Rough figures, taken from calculations and perturbed at random

wurtzite GaN [P63mc], vacant gallium site paired with a V_N vacancy by approximate HSE06 => fixed-charge binding energy for v_Ga(-1) + v_N(+1) → v_Ga–v_N(0) 2.22 eV
monoclinic HfO2, single Sr atom replacing Hf directly beside Lu on the Hf sublattice by approximate HSE06 (remark: the host may rearrange around Lu_Hf–Sr_Hf(0); the host may rearrange around Lu_Hf–Sr_Hf(-1)) => position of the 0/-1 level above the VBM 0.49 eV